Approximate values from a learned model for possibly hypothetical materials (not simulated directly).

Q: What does ML-r²SCAN+rVV10 shifted to the HSE06 gap give for RbKGa₂Cl₈ (P2₁2₁2₁)?
A: The estimated absorption onset relative to the band gap is 0.094 eV.